Please note that all values here are machine-learned estimates of the indicated method's results, not actual calculations or measurements. Some random noise has been added.

The sequential binding energy (energy with which the preformed neutral cluster holds one further neutral interstitial) for a single SV defect in Ge after capturing one Pt atom in an interstitial position, according to surrogate HSE06, is 3.69 eV.
The surrogate r2SCAN prediction for the interfacial segregation energy (energy at the preferred interface site, taking the semiconductor interior as zero) of the N-on-Si substitution at an interface site in the YSb (rock salt)/Si(111) stack (remark: an idealized interface) is -2.7 eV.
For Pt(111) deposited over O at 12.4 atoms per nm² on CaF₂(111) (fluorite type) (remark: not checked against measurements), the surrogate r2SCAN relaxed adhesion energy (work per area to split the interface, minimized over which surface keeps the impurity) is about 0.1 J m⁻².
Property: best-site segregation energy (interface minus semiconductor interior); system: the O interstitial at the Si(100) face beneath a layer of amorphous In₀.₈Nb₀.₂O₁.₇ (remark: an idealized interface; a learned potential made the glass); surrogate r2SCAN value: -1.6 eV.
Modelling a film of Pb(001) on TiO2-terminated SrTiO₃(001) (cubic perovskite type) with O at 1.33 monolayer coverage at the interface (remark: this method failed a lab check: a work of adhesion's change between two substrates) with surrogate r2SCAN+rVV10, one finds that the relaxed work of separation is 0.56 J m⁻².
In surrogate HSE06, the Eb for neutral pair from neutral constituents (> 0 is attractive) associated with the Li–Sc complex (LiSi–ScSi) in Si-I is 3.10 eV.
For reference, the surrogate r2SCAN relaxed adhesion energy (work per area to split the interface, minimized over which surface keeps the impurity) for an interface holding a sheet density of 1.3e15 F atoms per cm² between Ni(111) and ZrO₂(001) (tetragonal zirconia structure) (remark: not checked against measurements) is 0.6 J m⁻².
Question: For the Bi(Se)–Fe(Zn) pair in zinc-blende ZnSe, what is the E_bind (neutral defects, > 0 is attractive) in surrogate HSE06? Answer: 2.86 eV.
For an interstitial O atom held at a cluster of one Bi substituted next to a vacancy in diamond cubic Si, the surrogate HSE06 sequential binding energy (energy with which the preformed neutral cluster holds one further neutral interstitial) is 2.4 eV.
